Task: estimate the ML-DFT (r2SCAN) result for YZr₂TiGa₃Ge₂ (Amm2, #38).
Answer: G 68 GPa

Q: What does ML-hybrid DFT (HSE06) give for Rb₃SbO₄ (Pmn2₁, #31)?
A: The formation energy from the elements is -1.49 eV per atom.

Q: What does ML-r2SCAN+rVV10 give for BS (R-3m, #166) (temperature: 300)?
A: The κ_L (avg., isotopically pure, 300 K, r2SCAN-BTE) is 189 W m⁻¹ K⁻¹.

Q: What does ML-r2SCAN+rVV10 give for the Rh (111)–anti-CdI2-type Nb₂C (01−12) interface (remark: this method failed a lab check)?
A: The separation work is 4.51 J/m2.

Task: estimate the ML-DFT (r2SCAN) result for amorphous S39Ta38Al23 oxide (remark: a learned potential made the glass).
Answer: predicted E_g including tail states 3.61 eV

Q: What does ML-r2SCAN+rVV10 with HSE06 band edges give for Ge₃N₄ (10-10) [P31c] on top of Sr₂Ta₂O₇ (010) [Cmcm]?
A: The valence band step from Sr₂Ta₂O₇ to Ge₃N₄ is 2.10 eV.

Task: estimate the ML-DFT (r2SCAN) result for Y₂Ru₃Si₅ (P4/mnc, #128).
Answer: predicted band gap E_g 0.00 eV

Task: estimate the ML-r2SCANh result for Cs₂ThMo₃O₁₂ (C2/c, #15).
Answer: ε_s 9.6

Task: estimate the ML-DFT (r2SCAN) result for Ba₂Na₄Cr₃Bi₃O₂₄ (Pna2₁, #33).
Answer: m_h 30.2 m₀

Q: What does ML-DFT (r2SCAN) give for Li₂Cu₅Ge₄O₁₄ (P-1, #2)?
A: The formation energy from the elements is -1.44 eV per atom.

Task: estimate the ML-hybrid DFT (HSE06) result for amorphous S54Mg46 oxynitride with 12% N (remark: a learned potential made the glass).
Answer: predicted E_g including tail states 4.80 eV

Task: estimate the ML-DFT (r2SCAN) result for the (2-1-12) surface plane of Sr₂ZnI₆ (P-31m, #162).
Answer: ionisation energy 6.55 eV

Task: estimate the ML-DFT (r2SCAN) result for amorphous zirconium aluminum hafnium oxide (Zr₀.₆₁Al₀.₂₃Hf₀.₁₆O₁.₈₈₅) (remark: a learned potential made the glass).
Answer: static relative permittivity 19.9

Task: estimate the ML-r2SCAN+rVV10 result for the V_Te× defect in GeAs₄Te₄ (P-3m1, #164) (Te-rich limit).
Answer: formation enthalpy 1.16 eV

Q: What does ML-r2SCAN+rVV10 give for the V_Al× defect in Sc₆AlTe₃S₂ (C2/m, #12) (Al-rich limit)?
A: The formation enthalpy is 1.84 eV.

Q: What does ML-DFT (r2SCAN) give for EuMgFeN₂ (P3m1, #156)?
A: The G is 71 GPa.